rhombohedral V12Fe2Cu (#166) by ML-r2SCAN+rVV10 -> bulk modulus K 172 GPa
hexagonal TiZr (#194), Ti and Zr on each other's sites, charge: 0 by ML-DFT-r2SCAN -> energy required to interchange two atoms on nearby lattice sites 0.4 eV
Ca0.5Sn0.5O1.71N0.19/GaN interface by ML-r2SCAN with hybrid band edges (remark: a learned potential made the glass; this method failed a lab check) -> electron barrier height -0.1 eV
melt-quenched amorphous LaO0.614N0.59 by ML-DFT-r2SCAN (remark: a learned potential made the glass) -> total dielectric constant (electronic + ionic) 28
hexagonal TiS2 (#194), (30-31) slab, from the bulk band edges by ML-DFT-HSE06 -> ionization energy 6.3 eV
orthorhombic Mg3Zn3Ge8 (#71) by ML-DFT-r2SCAN -> bulk modulus K 63 GPa
AlxGa1−xN (x = 0.1875)–In0.3125Al0.375Ga0.3125N heterointerface on a (10−10) AlN substrate by ML-HSE06+SOC (remark: this method failed a lab check) -> valence-band edge of Al0.1875Ga0.8125N above that of In0.3125Al0.375Ga0.3125N -0.3 eV
NiMoO4 (C2/m), (11-1) surface by ML-r2SCAN+U -> surface energy γ 0.6 J/m2
triclinic HgIn2O2IBr2 (#2) by ML-DFT-HSE06 -> estimated electronic band gap 2.2 eV
rhombohedral CdSi4TeP2S (#160), temperature: 300 by ML-r2SCAN+rVV10 -> average lattice thermal conductivity κL at 300 K without isotope scattering (Boltzmann transport equation, r2SCAN) 14 W/m-K
tetragonal ZrNb42Pd14Pt7 (#139) by ML-DFT-r2SCAN -> heat of formation -0.3 eV atom⁻¹
monoclinic PtSi15C16 (#8) by ML-DFT-r2SCAN -> shear modulus μ 170 GPa
tetragonal ZrPd2Hf (#139) by ML-DFT-r2SCAN -> bulk modulus K 158 GPa
trigonal BaLi2Al2SnS7 (#152), (10-11) slab, from the bulk band edges by ML-DFT-r2SCAN -> ionization energy 6.2 eV
Ba2TiBi2 (Cmc21), Zr on Bi's site by ML-DFT-HSE06 (remark: further charges may be stable) -> (0/+1) thermodynamic transition level above the valence band edge 0.2 eV
K3Na2IrO6 (C2/m) by ML-DFT-r2SCAN -> heat of formation -1.4 eV atom⁻¹
monoclinic MoO2(010)/Lu2Si2O7(110) Schottky contact by ML-r2SCAN+rVV10 with HSE06 band edges (remark: this method failed a lab check) -> Schottky barrier height for electrons 3.3 eV
monoclinic PrIrO4 (#14) by ML-r2SCAN+U, with PBEsol+U's ε∞ -> static εr 32
Cd(0001) coating on GeO2(110) (rutile structure) by ML-r2SCAN+rVV10 with HSE06 band edges -> Schottky barrier height for electrons 0.2 eV
Mg0.8Si0.2O1.2/4H-SiC interface by ML-r2SCAN with hybrid band edges (remark: a learned potential made the glass; this method failed a lab check) -> electron barrier height 0.7 eV
orthorhombic ZrNbSi2 (#55) by ML-DFT-r2SCAN -> shear modulus μ 100 GPa
In0.125Al0.4375Ga0.4375Sb–AlAs1−xPx (x = 0.625) heterointerface on a (001) In0.625Al0.375As substrate by ML-HSE06+SOC (remark: this method failed a lab check) -> valence-band edge of In0.125Al0.4375Ga0.4375Sb above that of AlAs0.375P0.625 1.1 eV
monoclinic Cs4Rb4AgBi4Au3 (#5) by ML-r2SCAN+rVV10 -> CBM effective mass 0.4 m0
orthorhombic Hf4V5CrGe3As (#44) by ML-DFT-r2SCAN -> intraband plasma frequency 2.0 eV